Machine-learning estimates for known or invented materials (not calculations):

Formula; Symmetry; System; Method; Remark; Result
RaTi4O9; Pmmn; (100) surface; ML-r2SCAN meta-GGA; -; ionisation energy 6.53 eV
Pt₃OsGe₄; Im3̄m; (100) surface; ML-DFT (PBEsol); -; E_vac − EF 4.73 eV
amorphous Si₁₆.₁La₁₄.₅Y₉.₇O₄₂.₄N₁₇.₃; -; -; ML-r2SCAN meta-GGA; a learned potential made the glass; predicted energy gap including band tails 3.16 eV
h-YInO₃(101̄0)/cubic BaO(100) heterointerface; -; -; ML-r2SCAN+rVV10 with HSE06 band edges; -; band offset VBM(YInO₃) − VBM(BaO) -1.13 eV
CuCd₂AlSe₄; I4̄; -; ML-r2SCAN+rVV10; -; hole effective mass mp* 1.10 m_e
Ag₃AlP₂; Ibam; (010) surface; ML-r2SCAN+rVV10; -; ionisation energy 5.07 eV
Ir(111)/Si₂N₂O(110); -; -; ML-r2SCAN+rVV10; this method failed a lab check; separation work 2.00 J m⁻²
CsGaAs₄; Pnma; -; ML-r2SCAN+rVV10; -; modulus of rigidity 23.4 GPa
Ag(001)/rutile-type GeO₂(110); -; -; ML-r2SCAN+rVV10 with HSE06 band edges; -; Ec − EF at the interface 0.42 eV
BaY₂Si₂O₇F₂; P1̄; Cl substituting for O (ClO); ML-HSE06 hybrid DFT; further charges may be stable; (0/+1) thermodynamic transition level above the valence band edge 5.32 eV
Cs₈Ta₃AgHCl₂₄; P1̄; -; ML-r2SCAN+rVV10; -; ΔEf -1.92 eV atom⁻¹
face-centered cubic Pd(100) on top of tetragonal Zn₃P₂(101); -; -; ML-r2SCAN+rVV10; this method failed a lab check; ideal work of separation (W_sep) 2.92 J m⁻²
Mg2V2O7; P-1; Li on Mg's site, in the growth that favours it most; ML-r2SCAN with HSE06 band edges; further charges may be stable; defect formation energy at mid-gap 0.95 eV
MgAl₂Ge₃S₆; P3̄m1; (112̄0) surface; ML-r2SCAN+rVV10; -; surface energy σ 0.72 J m⁻²
PtAu; R3̄m; -; ML-r2SCAN meta-GGA; -; ΔEf 0.01 eV atom⁻¹
CdSiN₂; Pna2₁; -; ML-GW (G0W0@r2SCAN); -; predicted electronic band gap 3.25 eV